Estimated by a model fitted to DFT

Formula	Method	Remark	Result
P-3m1 NiTe2(0001) on R-3m YOF(0001)	estimated r²SCAN+rVV10	this method failed a lab check: work of separation	work of separation per unit area 0.34 J/m2
Au(001) on ZrSi(210) (FeB structure)	estimated r²SCAN+rVV10	this method has passed no lab check, and failed one on pairs that react	interface separation energy 2.68 J/m2
monoclinic Ir4Si5(001)/cubic TmMg(100) stack	estimated r²SCAN+rVV10	-	work of separation per unit area 3.79 J/m2
K(110) coating on N-terminated TaN(10−12) (tungsten carbide structure)	estimated r²SCAN+rVV10	this method has passed no lab check, and failed one on pairs that react	interface separation energy 1.32 J/m2
orthorhombic Cu3Sn(100)/hexagonal Ti3Se4(10-10) stack	estimated r²SCAN+rVV10	-	work of separation per unit area 1.2 J/m2
γ′-Cu3Al(001)/trigonal La2O2S(0001) stack	estimated r²SCAN+rVV10	this method failed a lab check: work of separation	work of separation per unit area 0.94 J/m2
tetragonal InGaAs2(100) [zincblende (110)]/orthorhombic Sr3GeO(100) stack	estimated r²SCAN+rVV10	-	work of separation per unit area 1.17 J/m2
cubic TiC(100)/hexagonal GaN(10-10) stack	estimated r²SCAN+rVV10	this method failed a lab check: work of separation	work of separation per unit area 1.65 J/m2
P6/mmm LaCu2(10-10) on P-4m2 AlInP2(100) [zincblende (110)]	estimated r²SCAN+rVV10	this method failed a lab check: work of separation	work of separation per unit area 1.99 J/m2
δ-NbN(100)/rhombohedral BiFeO3(11-20) stack	estimated r²SCAN+rVV10	this method failed a lab check: work of separation	work of separation per unit area 2.15 J/m2
Ag(001) coating on MgCO3(10−14) (calcite type)	estimated r²SCAN+rVV10	this method failed a lab check: a work of adhesion's change between two substrates	interface separation energy 0.47 J/m2
cubic MgAl2O4(110)/perovskite LaLuO3(100) stack	estimated r²SCAN+rVV10	-	work of separation per unit area 2.72 J/m2
L12 NbIr3(110)/α-GaGeTe(0001) stack	estimated r²SCAN+rVV10	this method failed a lab check: work of separation	work of separation per unit area 1.63 J/m2
cubic YPt3(100)/orthorhombic PdP2O6(010) stack	estimated r²SCAN+rVV10	this method failed a lab check: work of separation	work of separation per unit area 1.45 J/m2
TiAl(101) coating on WO2(111) (tugarinovite type)	estimated r²SCAN+rVV10	this method has passed no lab check, and failed one on pairs that react	interface separation energy 3 J/m2
fcc Au(110)/tetragonal ZrAl3(101) stack	estimated r²SCAN+rVV10	-	work of separation per unit area 3.47 J/m2